Surrogate-model predictions

## AlP/In0.125Ga0.875As0.25P0.75 on InAs0.1875P0.8125(001)
ML-HSE06 + SOC results
predicted band gap Eg of AlP: 1.28 eV

## monoclinic PrBS3 (P2_1/c)
ML-r²SCAN results
remark: 4f levels left out
predicted Eg (direct): 2.48 eV

## orthorhombic LaLuSe3 (Pnma)
ML-r²SCAN results
total magnetic moment per atom: 0.000 Bohr magnetons per atom

## amorphous Lu59Fe41 oxide
ML-r2SCAN with HSE06's shift results
remark: a learned potential made the glass; this method failed a lab check
refractive index at 633 nm: 2.035

## HfTiBiAs (P-3m1)
ML-r²SCAN results
solar-weighted absorptance of an optically thick sample: 47.6 %

## Al3(NO3)2(N3) (Cmc21), (010) surface, from the bulk band edges
ML-HSE results
CBM depth below vacuum: 3.69 eV

## hexagonal calcium monotelluride (P-6m2), interstitial H atom (H_i), in the growth limit that most favours this defect
ML-r2SCAN+rVV10 with HSE06 band edges results
remark: further charges may be stable
E_f(q = 0, EF = E_VBM): 2.29 eV

## CaPGa (C2/m)
ML-r²SCAN results
resistivity–mean free path product along the best axis: 93 ×10⁻¹⁶ Ω m²

## monoclinic lithium fluorosulfate (C2/m)
ML-r2SCAN+rVV10 results
predicted volume deformation potential of the band gap aV: -1.75 eV

## hexagonal La3CoZnS7 (P6_3)
ML-r²SCAN results
zero-point energy (ZPE): 34.4 meV atom⁻¹

## BaMg2Ga2 (I4/mmm)
ML-r²SCAN results
P-wave velocity VP: 4.44 km/s

## SrSi(PO4)2 (C2/m), (110) surface, from the bulk band edges
ML-HSE results
CBM depth below vacuum: 1.63 eV